Estimates, from a fitted model

# ML-estimated fundamental band gap [electron volts]
ErLuP2O8 = 8.28
LaNaO2 = 5.24
YBi1.2Sb0.8ClO4 = 2.23
CuGeSe2 = 1.25
NaNb2PSe10 = 1.33
SnIn2S4 = 1.56
Cs3P = 1.05
La0.9212Y0.0588FeO3 = 2.16
Sr1.27Eu0.73GeSe4 = 2.04
Rb2AgP = 1.41
Mn0.75Cd0.25Se = 2.73
Co0.1Ga2O4Zn0.9 = 3.95
Cu0.5Ag0.5Cl = 3.10
GaAlSb2 = 1.20
Rb0.95K0.05Tb9Hg4S18 = 2.05
Ga2Se0.45Te2.55 = 1.18
CeTl1.98Cu0.02P2S7 = 2.34
Cd2Ga5AgSnS11 = 2.57
As5S7I [P2_1/c, no. 14] = 2.13
ZnAl1.13La0.87O4 = 4.76
Ni2MoO4 = 1.92
CsGe2As3 = 0.80
SrGa2Te1.6S2.4 = 2.22
Li2Si3CoS8 = 2.58
LaGaH6 = 2.85
Ca2CoO2I2 = 3.09
GeS0.8O0.2 = 1.69
YFe4.95CoP0.05S10 = 0.41
Cu1.76Zn0.24O = 2.03
Cs1.84K0.16In8O13 = 3.08
Y1.3Fe0.7O3 = 2.45
Ba2GeS3 = 2.61